# Properties predicted by machine learning for materials that may not exist (not first-principles results)

ML-r2SCAN predicts that Bi and Te on each other's sites in BiAsTe3 (Pnma) (charge: 0) has a formation energy of a close antisite pair of 0.98 eV.

ML-r²SCAN+rVV10 gives amorphous Al56Ge13Si31 (remark: a learned potential made the glass) a ΔE_form of 0.14 eV/atom.

ML-PBEsol+U gives Gd2SnO5 (C2/m) an ε_s of 15.4.

ML-r²SCAN+U gives BaRuCrF6 (P3m1) (remark: without LO-TO splitting) a highest optical phonon frequency at Γ of 553 cm⁻¹.

ML-HSE06+SOC predicts that the In0.125Al0.875N/In0.0625Al0.375Ga0.5625N heterojunction on a (0001) GaN substrate (remark: this method failed a lab check) has a valence band step from In0.0625Al0.375Ga0.5625N to In0.125Al0.875N of -0.26 eV.

ML-r2SCAN gives Dy3Mn2Ni7 (R-3m) a formation energy of -0.36 eV/atom.

ML-r2SCAN predicts that MnAsP (P21/c) has an ε_s of 26.7.

ML-r²SCAN+rVV10 predicts that K2Mg11Sn7As14 (P-31m) has a hole effective mass m_p* of 0.87 m₀.

ML-r2SCAN gives ScInO3 (Ama2) an average linear thermal expansion coefficient at 300 K of 5.8 ×10⁻⁶ K⁻¹.

ML-r2SCAN gives YNb3AlVN6 (Pmm2) a B_0 of 264 GPa.

ML-r2SCAN predicts that amorphous 72.7HfO2·14.5Al2O3·6.7Y2O3·6.1SiO2 (remark: a learned potential made the glass) has a low-frequency dielectric constant of 15.9.

ML-r²SCAN+rVV10 gives the Li2NiIn (311) surface (F-43m) a γ_surf of 1.10 J/m2.

ML-r²SCAN+rVV10 gives amorphous La65Hf35 oxide (remark: a learned potential made the glass) a mass per unit volume of 7.26 g/cc.

ML-r2SCAN predicts that ZrMnZn4 (F-43m) has a formation energy of -0.21 eV/atom.

ML-r2SCAN gives NaTaTe2O7 (Cc) an ε_elec from r2SCAN of 4.35.

ML-r²SCAN+rVV10 gives the Cs3Na2SnP3 (010) surface (Cmce) a γ_surf of 0.24 J/m2.